Machine-learning estimates, not calculations

Formula  Method  Remark  Result
I-42d CdSnP2(110) on P63mc CdBr2(0001)  estimated r2SCAN+rVV10  -  separation work 0.17 J m⁻²
film of cubic TaIr3(110) on monoclinic ZnV2O6(001)  estimated r2SCAN+rVV10  this method failed a lab check: work of separation  separation work 2.15 J m⁻²
Pm-3m NbO(100) on Pm-3m SrZrO3(100)  estimated r2SCAN+rVV10  this method failed a lab check: work of separation  separation work 3.12 J m⁻²
film of monoclinic Pt5Se4(001) on orthorhombic perovskite YScO3(001)  estimated r2SCAN+rVV10  this method failed a lab check: work of separation  separation work 0.92 J m⁻²
film of rhombohedral PdCoO2(01-12) on tetragonal BaZrN2(001)  estimated r2SCAN+rVV10  this method failed a lab check: work of separation  separation work 1.22 J m⁻²
film of rhombohedral B(10-11) on hexagonal BaAgSb(0001)  estimated r2SCAN+rVV10  -  separation work 0.9 J m⁻²
film of tetragonal YSi2(001) on face-centered cubic Pt(111)  estimated r2SCAN+rVV10  -  separation work 4.41 J m⁻²
film of antifluorite K2S(111) on rhombohedral NiCl2(0001)  estimated r2SCAN+rVV10  -  separation work 0.23 J m⁻²
film of trigonal SiO2(10-10) on orthorhombic SrCaSi(001)  estimated r2SCAN+rVV10  -  separation work 2.51 J m⁻²
film of orthorhombic Pb2OClF(010) on orthorhombic LaYO3(100)  estimated r2SCAN+rVV10  -  separation work 0.62 J m⁻²
film of hexagonal Re(0001) on orthorhombic Si2CN4(100)  estimated r2SCAN+rVV10  this method failed a lab check: work of separation  separation work 2.17 J m⁻²
P213 CoSi(100) on I-43d Cu15Si4(100)  estimated r2SCAN+rVV10  -  separation work 2.99 J m⁻²
film of trigonal Sc2C(01-11) on tetragonal PbTiO3(100)  estimated r2SCAN+rVV10  this method failed a lab check: work of separation  separation work 2.38 J m⁻²
film of cubic LaPd3(100) on fcc Cu(110)  estimated r2SCAN+rVV10  -  separation work 3.46 J m⁻²
film of cubic Tl2PtCl6(110) on orthorhombic inverse perovskite Sr3SiO(001)  estimated r2SCAN+rVV10  -  separation work 1.62 J m⁻²
Pm-3m TiRu(110) on P21/c Ba2Bi2O5(011)  estimated r2SCAN+rVV10  this method failed a lab check: work of separation  separation work 2.32 J m⁻²
film of trigonal SnSe2(0001) on cubic ZnS(111)A  estimated r2SCAN+rVV10  -  separation work 0.28 J m⁻²
rock salt-structured KCl(110)–W(110) interface  estimated r2SCAN+rVV10  this method failed a lab check: a work of adhesion's change between two substrates  ideal work of separation (W_sep) 0.58 J m⁻²
film of orthorhombic AuSn4(110) on rhombohedral CdCl2(0001)  estimated r2SCAN+rVV10  this method failed a lab check: work of separation  separation work 0.19 J m⁻²
film of D8m V5Si3(101) on trigonal SiO2(10-10)  estimated r2SCAN+rVV10  this method failed a lab check: work of separation  separation work 3.16 J m⁻²
Fm-3m Co2FeAl(110) on Pm-3n W(110)  estimated r2SCAN+rVV10  -  separation work 4.69 J m⁻²
film of TiAl3-type NbGa3(001) on orthorhombic GeAsSe(001)  estimated r2SCAN+rVV10  this method failed a lab check: work of separation  separation work 1.05 J m⁻²
film of cubic antiperovskite Na3OCl(110) on orthorhombic Bi2SiO5(110)  estimated r2SCAN+rVV10  -  separation work 1.18 J m⁻²
P63/mcm Y5Si3(10-10) on Fm-3m VH2(111)  estimated r2SCAN+rVV10  -  separation work 2.19 J m⁻²
film of hexagonal LaZn5(10-10) on trigonal BaMg2P2(10-11)  estimated r2SCAN+rVV10  this method failed a lab check: work of separation  separation work 1.21 J m⁻²
Pnma Sb2S3(100) on I4/mmm BaO2(001)  estimated r2SCAN+rVV10  -  separation work 0.3 J m⁻²
P21/m TaSe3(10-1) on Fd-3m Bi2Ru2O7(111)  estimated r2SCAN+rVV10  -  separation work 0.59 J m⁻²
film of B1 MgO(100) on tetragonal SrS2(112)  estimated r2SCAN+rVV10  -  separation work 0.62 J m⁻²
P4/mbm Nb3Si2(100) on Pm-3n W(110)  estimated r2SCAN+rVV10  -  separation work 4.54 J m⁻²
film of NiAs-type RhTe(10-10) on cubic Rb2PtCl6(110)  estimated r2SCAN+rVV10  this method failed a lab check: work of separation  separation work 0.2 J m⁻²
film of hexagonal PtSn(10-10) on rhombohedral PdCoO2(01-12)  estimated r2SCAN+rVV10  -  separation work 1.44 J m⁻²
film of tetragonal WSi2(001) on face-centered cubic Pt(100)  estimated r2SCAN+rVV10  -  separation work 5.36 J m⁻²